Estimated by a model fitted to DFT

formula & symmetry & case & theory & remark & result \\
\hline
h-boron nitride & - & Ba-on-B substitution paired with a Ca-on-B substitution & ML-predicted HSE & shallow levels aren't counted & (0/+1) thermodynamic transition level below the conduction band edge 3.96 eV \\
monoclinic zirconium oxide & P2_1/c & Ta-on-Zr substitution paired with Co in an interstitial position & ML-estimated HSE & shallow levels aren't counted & (+2/+3) thermodynamic transition level below the conduction band edge 2.79 eV \\
3C-SiC & F-43m & In on Si's site next to P on C's site & ML-estimated HSE & shallow levels aren't counted & (0/+1) thermodynamic transition level below the conduction band edge 2.18 eV \\
zinc-blende Si0.5Ge0.5 & - & Bi-on-Si substitution paired with K in an interstitial position, ordered alloy & ML-predicted HSE & shallow levels aren't counted & (0/+2) thermodynamic transition level below the conduction band edge 0.43 eV \\
wurtzite GaN & P63mc & Fe on Ga's site next to interstitial Cr & surrogate HSE & shallow levels aren't counted & (+2/+3) thermodynamic transition level below the conduction band edge 2.78 eV \\
monoclinic hafnium dioxide & P2_1/c & W-on-Hf substitution paired with a W-on-Hf substitution & ML-HSE & shallow levels aren't counted & (−1/0) thermodynamic transition level below the conduction band edge 0.9 eV \\
AlN (aluminum nitride) & - & C-on-N substitution paired with a Zn-on-Al substitution & ML-predicted HSE & shallow levels aren't counted & (−2/−1) thermodynamic transition level below the conduction band edge 2.7 eV \\
hafnon (hafnium orthosilicate) & - & Ti-on-Hf substitution paired with a W-on-Hf substitution & ML-predicted HSE & shallow levels aren't counted & (−1/0) thermodynamic transition level below the conduction band edge 3.32 eV \\
alpha-Al2O3 & R-3c & interstitial Ni next to interstitial O & surrogate HSE & shallow levels aren't counted & (−1/0) thermodynamic transition level below the conduction band edge 3.94 eV \\